Estimated by a model fitted to DFT

According to estimated HSE, a Fe–C defect pair (Fe_Si–C_i) in 4H-silicon carbide has a binding energy (energy released on pairing) for (Fe_Si–C_i) (q = 0) from Fe_Si (q = -1) + C_i (q = +1) of 2.31 eV.